Surrogate-model predictions

formula; system; functional; remark; position of the +4/+3 level above the VBM [eV]
rhombohedral LaAlO3; C_Al-Sn_La pair; ML-estimated HSE06; shallow levels aren't counted; 0.18